Surrogate-model predictions

We ran ML-predicted r2SCAN meta-GGA on phosphorus interstitial migration in zinc blende aluminum arsenide (singly negative) and found that its migration barrier is 0.9 eV.
When molybdenum interstitial migration in rutile tin dioxide (doubly positive) is calculated with ML-r2SCAN meta-GGA, the migration barrier is 1.49 eV.